Machine-learning estimates, not calculations

Compound & Functional & Remark & Result \\
\hline
Pnma BaCu2Se2(100) on Fm-3m SrS(100) & estimated r2SCAN+rVV10 & - & work of separation (WoS) 1.02 J/m^2 \\
Fd-3m TiW(100) [bcc (100)] on F-43m YNiBi(100) & estimated r2SCAN+rVV10 & this method failed a lab check: work of separation & work of separation (WoS) 2.84 J/m^2 \\
Fm-3m TaN(100) on P213 PtAl(100) & estimated r2SCAN+rVV10 & - & work of separation (WoS) 2.36 J/m^2 \\
Fm-3m TbTe(100) on P42/mnm MnF2(110) & estimated r2SCAN+rVV10 & this method failed a lab check: work of separation & work of separation (WoS) 1.26 J/m^2 \\
Nb$_5$B$_6$(010)/NbRu(101) & estimated r2SCAN+rVV10 & - & work of separation (WoS) 4.56 J/m^2 \\
P63/mmc Co(10-10) on P63/mcm Zr5Si3(10-11) & estimated r2SCAN+rVV10 & - & work of separation (WoS) 3.85 J/m^2 \\
Cmcm Zr3AlN(001) on 4H SiC(10-10) & estimated r2SCAN+rVV10 & this method failed a lab check: work of separation & work of separation (WoS) 3.55 J/m^2 \\
In$_4$Te$_3$(010)/CaCl$_2$(110) & estimated r2SCAN+rVV10 & - & work of separation (WoS) 0.2 J/m^2 \\
R32 Ni3Se2(10-11) on Fd-3m Ti2C(110) & estimated r2SCAN+rVV10 & - & work of separation (WoS) 3.71 J/m^2 \\
Cr$_2$AlC(0001)/MnPt(110) & estimated r2SCAN+rVV10 & - & work of separation (WoS) 4.84 J/m^2 \\
Cu(111) on PtSi(210) (MnP structure) & estimated r2SCAN+rVV10 & this method has passed no lab check, and failed one on pairs that react & interfacial cleavage energy 2.7 J/m^2 \\
ThOS(001)/SrMoO$_4$(001) & estimated r2SCAN+rVV10 & - & work of separation (WoS) 1.04 J/m^2 \\
Pm-3m TmIn3(110) on Fm-3m MgSe(100) & estimated r2SCAN+rVV10 & this method failed a lab check: work of separation & work of separation (WoS) 0.81 J/m^2 \\
P-6m2 WC(11-20) on P-3m1 CaMg2As2(0001) & estimated r2SCAN+rVV10 & this method failed a lab check: work of separation & work of separation (WoS) 1.84 J/m^2 \\
LaRu$_2$(100)/Ho(10$\bar{1}$0) & estimated r2SCAN+rVV10 & - & work of separation (WoS) 3.53 J/m^2 \\
Pbcn FeAl3Si2(001) on P4/nmm LaSF(001) & estimated r2SCAN+rVV10 & this method failed a lab check: work of separation & work of separation (WoS) 0.97 J/m^2 \\
NiSi(001)/Ca$_4$Bi$_2$O(001) & estimated r2SCAN+rVV10 & this method failed a lab check: work of separation & work of separation (WoS) 1.24 J/m^2 \\
ZrB$_2$(11$\bar{2}$0)/ScPt$_3$(100) & estimated r2SCAN+rVV10 & - & work of separation (WoS) 4.31 J/m^2 \\
NbSe$_2$(0001)/ScPt(111) & estimated r2SCAN+rVV10 & - & work of separation (WoS) 2.08 J/m^2 \\
TaS$_2$(0001)/TiSe$_2$(0001) & estimated r2SCAN+rVV10 & - & work of separation (WoS) 0.32 J/m^2 \\
Pd$_4$S(100)/Pb$_2$O$_3$(100) & estimated r2SCAN+rVV10 & this method failed a lab check: work of separation & work of separation (WoS) 1.53 J/m^2 \\
Cu$_3$Ge(100)/HfTe$_3$(001) & estimated r2SCAN+rVV10 & - & work of separation (WoS) 0.82 J/m^2 \\
Ta(100)/HoMg(100) & estimated r2SCAN+rVV10 & - & work of separation (WoS) 2.88 J/m^2 \\
Ta$_2$Si(211)/KMnF$_3$(111) & estimated r2SCAN+rVV10 & this method failed a lab check: work of separation & work of separation (WoS) 1.85 J/m^2 \\